# Predictions of a model fitted to DFT for possibly hypothetical materials

When the interface of In0.25Al0.5625Ga0.1875As0.5Sb0.5 with In0.875Al0.125As on In0.375Al0.625As(001) is calculated with ML-HSE06 + SOC, the predicted bandgap of In0.25Al0.5625Ga0.1875As0.5Sb0.5 is 1.29 eV.

We ran ML-HSE06 + SOC on the interface of In0.3125Ga0.6875P with zinc selenide on GaAs(110) and found that its predicted bandgap of In0.3125Ga0.6875P is 1.92 eV.

When the interface of GaAs0.9375Sb0.0625 with Zn0.375Mg0.625S on GaP(001) is calculated with ML-HSE06 + SOC, the predicted bandgap of GaAs0.9375Sb0.0625 is 1.24 eV.

When In0.3125Ga0.6875Sb/Al0.4375Ga0.5625Sb on GaSb(001) is calculated with ML-HSE06 + SOC, the predicted bandgap of In0.3125Ga0.6875Sb is 0.362 eV.

We ran ML-HSE06 + SOC on the interface of Cd0.4375Mg0.5625S0.9375Se0.0625 with CdS0.5Se0.5 on GaSb(110) and found that its predicted bandgap of Cd0.4375Mg0.5625S0.9375Se0.0625 is 2.28 eV.

We ran ML-HSE06 + SOC on Si0.4375Ge0.5625/Si0.25Ge0.75 on Si(001) and found that its predicted bandgap of Si0.4375Ge0.5625 is 0.73 eV.

We ran ML-HSE06 + SOC on In0.625Al0.25Ga0.125As/In0.9375Ga0.0625P on Zn0.375Cd0.625Se(001) and found that its predicted bandgap of In0.625Al0.25Ga0.125As is 0.93 eV.

We ran ML-HSE06 + SOC on the interface of AlAs0.75Sb0.25 with In0.4375Al0.5625As on GaSb(001) and found that its predicted bandgap of AlAs0.75Sb0.25 is 1.08 eV.

We ran ML-HSE06 + SOC on the interface of In0.0625Al0.9375P with Al0.625Ga0.375As0.5Sb0.5 on GaAs0.375P0.625(001) and found that its predicted bandgap of In0.0625Al0.9375P is 2.19 eV.

We ran ML-HSE06 + SOC on the interface of Al0.375Ga0.625N with In0.25Ga0.75N on GaN(0001) and found that its predicted bandgap of Al0.375Ga0.625N is 3.94 eV.

We ran ML-HSE06 + SOC on the interface of In0.3125Al0.25Ga0.4375As with Al0.4375Ga0.5625As on GaAs(001) and found that its predicted bandgap of In0.3125Al0.25Ga0.4375As is 1.29 eV.

We ran ML-HSE06 + SOC on the interface of In0.1875Al0.625Ga0.1875As with In0.0625Al0.9375As on AlAs(001) and found that its predicted bandgap of In0.1875Al0.625Ga0.1875As is 1.86 eV.

We ran ML-HSE06 + SOC on In0.0625Ga0.9375As0.8125Sb0.1875/AlAs0.5Sb0.5 on GaAs0.5625P0.4375(110) and found that its predicted bandgap of In0.0625Ga0.9375As0.8125Sb0.1875 is 0.86 eV.

We ran ML-HSE06 + SOC on Si0.15625Ge0.84375/Si0.90625Ge0.09375 on Si0.75Ge0.25(001) and found that its predicted bandgap of Si0.15625Ge0.84375 is 0.67 eV.

When the interface of Si0.71875Ge0.28125 with Si0.03125Ge0.96875 on Si0.75Ge0.25(001) is calculated with ML-HSE06 + SOC, the predicted bandgap of Si0.71875Ge0.28125 is 1.00 eV.

When the interface of Hg0.25Zn0.75Te with In0.4375Al0.5625As0.25Sb0.75 on ZnTe(001) is calculated with ML-HSE06 + SOC, the predicted bandgap of Hg0.25Zn0.75Te is 1.25 eV.